ML-r2SCAN meta-GGA gives As solute in Pd at 600 K a ΔG_seg (bulk → GB) of -0.7 eV.

ML-r2SCAN meta-GGA predicts that Pb solute in Pd at 650 K has a ΔG_seg (bulk → GB) of -0.3 eV.

ML-r2SCAN meta-GGA gives Ta solute in Ru at 750 K a ΔG_seg (bulk → GB) of -0.3 eV.

ML-r2SCAN meta-GGA predicts that Sc solute in Pd at 650 K has a ΔG_seg (bulk → GB) of -0.1 eV.

ML-r2SCAN meta-GGA predicts that Ba solute in Cu at 800 K has a ΔG_seg (bulk → GB) of -2.3 eV.

ML-r2SCAN meta-GGA predicts that Ge solute in Cu at 550 K has a ΔG_seg (bulk → GB) of -0.4 eV.

ML-r2SCAN meta-GGA gives Cr in Ni at 900 K a ΔG_seg (bulk → GB) of -0.2 eV.

ML-r2SCAN meta-GGA gives Ru solute in Ta at 450 K a ΔG_seg (bulk → GB) of -0.5 eV.

ML-r2SCAN meta-GGA predicts that La solute in Al at 550 K has a ΔG_seg (bulk → GB) of -1.8 eV.

ML-r2SCAN meta-GGA predicts that Y in Au at 550 K has a ΔG_seg (bulk → GB) of -0.4 eV.

ML-r2SCAN meta-GGA gives Pd in Rh at 800 K a ΔG_seg (bulk → GB) of -0.2 eV.

ML-r2SCAN meta-GGA gives Sn in Al at 500 K a ΔG_seg (bulk → GB) of -0.7 eV.

ML-r2SCAN meta-GGA gives Ga solute in Ru at 550 K a ΔG_seg (bulk → GB) of -0.5 eV.

ML-r2SCAN meta-GGA gives Zn solute in Ag at 900 K a ΔG_seg (bulk → GB) of -0.1 eV.

ML-r2SCAN meta-GGA predicts that Ba solute in Ti at 500 K has a ΔG_seg (bulk → GB) of -0.6 eV.

ML-r2SCAN meta-GGA predicts that Ga in Ru at 500 K has a ΔG_seg (bulk → GB) of -0.5 eV.

ML-r2SCAN meta-GGA predicts that Zr solute in Ni at 750 K has a ΔG_seg (bulk → GB) of -1.1 eV.

ML-r2SCAN meta-GGA gives Se solute in Ni at 900 K a ΔG_seg (bulk → GB) of -0.9 eV.

ML-r2SCAN meta-GGA predicts that Cl in Al at 500 K has a ΔG_seg (bulk → GB) of -1.4 eV.

ML-r2SCAN meta-GGA gives Re in Ni at 650 K a ΔG_seg (bulk → GB) of -0.2 eV.

ML-r2SCAN meta-GGA predicts that Tl in hcp Co at 500 K has a ΔG_seg (bulk → GB) of -0.8 eV.

ML-r2SCAN meta-GGA predicts that N solute in Al at 800 K has a ΔG_seg (bulk → GB) of -0.3 eV.

ML-r2SCAN meta-GGA predicts that In solute in Ni at 450 K has a ΔG_seg (bulk → GB) of -0.7 eV.

ML-r2SCAN meta-GGA gives I solute in Al at 750 K a ΔG_seg (bulk → GB) of -1.8 eV.